formula	symmetry	method	ω_p [eV]
CaAu11Al	P2/c	ML-r²SCAN	5.00
TaCo3Ni12	P4	ML-r²SCAN	3.18
WMoNi2	Pm	ML-r²SCAN	4.91
CuAuN2	C2/m	ML-r²SCAN	2.65